- amorphous Si35Ta44Zr21: ML-r2SCAN (remark: a learned potential made the glass; the modulus is about 15% above a fully relaxed glass's) elastic modulus 173 GPa
- amorphous H43Mo26P31 (2.136 g/cm3): ML-r2SCAN+rVV10 (remark: a learned potential made the glass) elastic modulus 109 GPa
- orthorhombic Cr3C2(001) on top of cubic CoAl2O4(100): ML-r2SCAN+rVV10 (remark: this method failed a lab check) work per unit area to separate the interface into two free surfaces 2.9 J m-2
- vanadium(V) chloride (space group #194): ML-r2SCAN+rVV10 m_h* 2.9 m₀
- amorphous Nb0.7Hf0.3O2.35 on Si: ML-r2SCAN with hybrid band edges (remark: a learned potential made the glass; this method failed a lab check) conduction-band offset ΔE_c (Nb0.7Hf0.3O2.35 relative to Si) 0.3 eV
- amorphous Al41Hf32Si27 oxide: ML-r2SCAN+rVV10 (remark: a learned potential made the glass) elastic modulus 119 GPa
- TiMnTe2 (space group #111): ML-r2SCAN+rVV10 shear modulus of elasticity 16 GPa
- hexagonal close-packed Lu(0001)/1:2 ordered perovskite Ba3MgNb2O9(0001): ML-r2SCAN+rVV10 with HSE06 band edges (remark: this method failed a lab check) Schottky barrier to the conduction band 0.2 eV
- interface of Hg0.25Mg0.75S0.375Se0.3125Te0.3125 with InxAl1−xAs (x = 0.75), strained to InP (110): ML-HSE06 with spin–orbit coupling (remark: this method failed a lab check) CBO (In0.75Al0.25As − Hg0.25Mg0.75S0.375Se0.3125Te0.3125) -0.2 eV
- S2O11P2 (space group #62): ML-r2SCAN+U ΔH_f -1.7 eV atom⁻¹
- Na3IrO6H2 (space group #11): ML-r2SCAN (remark: without LO-TO splitting) highest-frequency Γ mode without LO–TO splitting 3443 cm^-1
- trigonal Sc2C(10-10)/cubic CdSe(110): ML-r2SCAN+rVV10 with HSE06 band edges (remark: this method failed a lab check) Schottky barrier to the conduction band -0.3 eV
- MgK4P2 (space group #166), point defect Mg_P: ML-HSE06 (remark: further charges may be stable) (0/-) level relative to the valence band maximum 1.6 eV
- SnHfSi2O7 (space group #5), point defect Y_Hf: ML-r2SCAN with HSE06 band edges (remark: further charges may be stable) (+/0) level relative to the valence band maximum 0.5 eV
- AgSbO3/Ca0.5Pb0.5SnO3 on KTaO3(001): an ML model of a dielectric-dependent hybrid with spin–orbit coupling (remark: this method failed a lab check) VBO (AgSbO3 − Ca0.5Pb0.5SnO3) -0.1 eV
- Hf3TlLi6 (space group #11): ML-r2SCAN, from the Fermi surface directionally averaged Drude plasma energy 2.2 eV
- Ga2In6Se5S9 (space group #29), temperature: 300 K: ML-r2SCAN κ_lat without phonon-isotope scattering 1.2 W m-1 K-1
- interface of In0.4375Al0.5625As0.625P0.375 with InxGa1−xAs (x = 0.0625), strained to GaAs (001): ML-HSE06 with spin–orbit coupling (remark: this method failed a lab check) CBO (In0.0625Ga0.9375As − In0.4375Al0.5625As0.625P0.375) -0.3 eV
- amorphous La0.58Ta0.37Al0.05O1.87: ML-r2SCAN (remark: a learned potential made the glass) ε(0) 22
- Ta2In2O5 (space group #71): ML-r2SCAN shear modulus of elasticity 41 GPa
- FrCs4K6H11 (space group F-43m): ML-r2SCAN+rVV10 m_h* 1.1 m₀
- VTi2Se6 (space group #12), (001) slab: ML-r2SCAN+rVV10 work function 5.7 eV
- GaRhCoMn (space group #216): ML-r2SCAN unscreened plasma frequency 3.7 eV
- C15H8ClN2O3Re (space group #12): ML-HSE06 estimated E_gap 3.0 eV
- PtNiCa2 (space group #160): ML-r2SCAN+rVV10 shear modulus of elasticity 17 GPa
- hexagonal WN(0001) on top of orthorhombic Bi2SiO5(100): ML-r2SCAN+rVV10 (remark: this method failed a lab check) work per unit area to separate the interface into two free surfaces 3.8 J m-2
- Al2YS6 (space group P-31m), (20-21) surface: ML-r2SCAN+D4 work function 6.2 eV
- GaHg2CuS4 (space group #82), point defect H_i: ML-HSE06 (remark: further charges may be stable) (+/0) level relative to the valence band maximum 1.0 eV
- Fm-3m KI(100) on F-43m GaAs(110), fit 2: ML-r2SCAN+rVV10 with HSE06 band edges VBO (KI − GaAs) -1.3 eV
- Co3ZrY2Si2Ge6 (space group #139): ML-r2SCAN incompressibility 129 GPa
- amorphous La23Te77: ML-r2SCAN with HSE06's shift (remark: a learned potential made the glass; this method failed a lab check) estimated Tauc gap 1.2 eV
- nickel containing dissolved hafnium at 550 kelvin: ML-r2SCAN GB segregation free energy -0.9 eV